Wherever a method is named below, the value is a machine-learned estimate of what it would give, not a calculation or measurement. Some random noise has been added.

For an As–Na defect pair (As_Hf–Na_i) in monoclinic hafnium(IV) oxide, we find the ML-HSE binding energy (energy cost of separating the pair) for neutral pair from neutral constituents to be 2.2 eV.
Within the ML-HSE approximation, the binding energy (positive if they attract) (between neutral defects) for interstitial Au next to interstitial W in zinc-blende ZnSe (F-43m) takes the value 1.0 eV.
In ML-HSE, the Eb (neutral pair from neutral constituents, isolated defects minus complex) associated with a V_Zr-H_O pair in HfZrO₄ (Pc, alloy with ordered site occupancy) is 1.91 eV.
We report the ML-HSE complex binding energy (neutral pair from neutral constituents, energy released on pairing) for the V_Ga-Ge_Ga associate in 3C-gallium monophosphide as 1.9 eV.
When Br on O's site next to Pt on Sr's site in tetragonal SrTiO3 (I4/mcm) is treated with ML-HSE, the binding energy (neutral pair from neutral constituents, > 0 is attractive) is 2.2 eV.
Here the Eb (neutral defects, > 0 is attractive) for a nearest-neighbor Hf_i–As_Sn pair in α-stannous oxide (P4/nmm, tetragonal) is given by ML-HSE as about 2.4 eV.
Entry for Au_{Y}–V_{O} in cubic Y2O3: ML-HSE binding energy (positive if they attract) (between neutral defects) = 6.28 eV.
We consider the Se–Ta complex (Se(O)–Taᵢ) in hafnia (Pca2₁), for which the ML-HSE E_b (neutral pair from neutral constituents, > 0 is attractive) is about 0.5 eV.
The ML-HSE data give the binding energy (positive if they attract) (between neutral defects) for interstitial Fe next to interstitial Ru in cubic Sc2O3 (Ia-3) as 0.41 eV.
The entry for an O–F defect pair (O_N–F_i) in hexagonal BN records the ML-HSE Eb (neutral pair from neutral constituents, isolated defects minus complex) as about 4.4 eV.
The ML-HSE value of the binding energy (positive if they attract) (between neutral defects) for the S_O-C_O complex in cubic yttria (Ia-3, cubic) is 1.3 eV.
In this work, the E_b (neutral pair from neutral constituents, isolated defects minus complex) for Te on O's site next to Y on Hf's site in HfO2 (Pca21) at the ML-HSE level is 1.1 eV.
The binding energy (positive if they attract) (between neutral defects) that ML-HSE assigns to the Nb–Cd complex (Nbᵢ–Cd_B) in hexagonal boron nitride is 5.7 eV.
